| formula | method | remark | electron barrier from the first layer into the second [eV] |
|---|---|---|---|
| BaxSr1−xTiO3 (x = 0.5)/Ca0.5Pb0.5Hf0.75Ti0.25O3 heterojunction (substrate: BiScO3(001)) | an ML model of a dielectric-dependent hybrid + SOC | this method failed a lab check | 0.90 |
| SrZrxSn1−xO3 (x = 0.25)/Ba0.5Ca0.5Hf0.75Ge0.25O3 heterojunction (substrate: Ba0.5Pb0.5Hf0.75Ti0.25O3(001)) | an ML model of a dielectric-dependent hybrid + SOC | this method failed a lab check | 1.01 |
| NaSbO3/KTaO3 on SrGeO3(001) | an ML model of a dielectric-dependent hybrid + SOC | this method failed a lab check | 0.58 |
| β-(AlxIn1−x)2O3 (x = 0.75)/β-(AlxGa1−x)2O3 (x = 0.375) heterojunction (substrate: β-Al1.25In0.25Ga0.5O3(010)) | an ML model of a dielectric-dependent hybrid + SOC | this method failed a lab check | 0.03 |
| KxAg1−xNbO3 (x = 0.5)/BaxPb1−xSnO3 (x = 0.5) heterojunction (substrate: Ba0.5Pb0.5SnO3(001)) | an ML model of a dielectric-dependent hybrid + SOC | this method failed a lab check | 0.01 |
| KSbO3/SrTiO3 heterojunction (substrate: SrHf0.25Ti0.75O3(001)) | an ML model of a dielectric-dependent hybrid + SOC | this method failed a lab check | 2.73 |
| β-(InxGa1−x)2O3 (x = 0.25)/β-AlGaO3 heterojunction (substrate: β-In0.5Ga1.5O3(−201)) | an ML model of a dielectric-dependent hybrid + SOC | this method failed a lab check | 0.76 |
| LaAlO3/NaxAg1−xTaO3 (x = 0.5) heterojunction (substrate: SrSn0.25Ti0.75O3(001)) | an ML model of a dielectric-dependent hybrid + SOC | this method failed a lab check | -1.38 |
| LaInO3/BaSnO3 heterojunction (substrate: SrTiO3(001)) | an ML model of a dielectric-dependent hybrid + SOC | this method failed a lab check | -2.19 |
| PbZrxTi1−xO3 (x = 0.75)/BaZrO3 heterojunction (substrate: Ca0.5Pb0.5HfO3(001)) | an ML model of a dielectric-dependent hybrid + SOC | this method failed a lab check | 0.88 |
| β-Al0.25In0.25Ga1.5O3/β-(AlxGa1−x)2O3 (x = 0.375) heterojunction (substrate: β-Al0.5Ga1.5O3(001)) | an ML model of a dielectric-dependent hybrid + SOC | this method failed a lab check | 0.68 |
| β-Al0.25In0.25Ga1.5O3/β-Al1.5In0.25Ga0.25O3 heterojunction (substrate: β-Al0.5Ga1.5O3(−201)) | an ML model of a dielectric-dependent hybrid + SOC | this method failed a lab check | 0.90 |
| β-Ga2O3/β-Al0.25In0.5Ga1.25O3 heterojunction (substrate: β-Al0.5Ga1.5O3(010)) | an ML model of a dielectric-dependent hybrid + SOC | this method failed a lab check | -0.36 |
| β-Ga2O3/β-(AlxGa1−x)2O3 (x = 0.625) heterojunction (substrate: β-In0.25Ga1.75O3(−201)) | an ML model of a dielectric-dependent hybrid + SOC | this method failed a lab check | 1.00 |
| LaScO3/BaTixGe1−xO3 (x = 0.25) heterojunction (substrate: Ba0.5Pb0.5Zr0.5Sn0.5O3(001)) | an ML model of a dielectric-dependent hybrid + SOC | this method failed a lab check | -3.18 |
| SrxPb1−xSnO3 (x = 0.5)/BiGaO3 heterojunction (substrate: KTa0.25Sb0.75O3(001)) | an ML model of a dielectric-dependent hybrid + SOC | this method failed a lab check | 0.17 |
| BaTixGe1−xO3 (x = 0.75)/CaSnO3 heterojunction (substrate: PrScO3(001)) | an ML model of a dielectric-dependent hybrid + SOC | this method failed a lab check | 0.46 |
| SrTiO3/AgNbO3 heterojunction (substrate: PbZr0.75Ti0.25O3(001)) | an ML model of a dielectric-dependent hybrid + SOC | this method failed a lab check | -0.58 |
| YInO3/PbZrO3 heterojunction (substrate: K0.5Na0.5Ta0.25Nb0.75O3(001)) | an ML model of a dielectric-dependent hybrid + SOC | this method failed a lab check | -1.17 |
| BaxSr1−xTiO3 (x = 0.5)/CaxPb1−xSnO3 (x = 0.5) heterojunction (substrate: YScO3(001)) | an ML model of a dielectric-dependent hybrid + SOC | this method failed a lab check | 0.63 |
| KNbO3/BiYO3 on SrTiO3(001) | an ML model of a dielectric-dependent hybrid + SOC | this method failed a lab check | 1.82 |
| β-Al1.25In0.5Ga0.25O3/β-Al0.5In0.25Ga1.25O3 heterojunction (substrate: β-AlGaO3(−201)) | an ML model of a dielectric-dependent hybrid + SOC | this method failed a lab check | -0.30 |
| KTaO3/SrSnO3 on PbSnO3(001) | an ML model of a dielectric-dependent hybrid + SOC | this method failed a lab check | 0.05 |
| Sr0.5Pb0.5TiO3/Ba0.5Sr0.5HfO3 on NdGaO3(001) | an ML model of a dielectric-dependent hybrid + SOC | this method failed a lab check | 1.92 |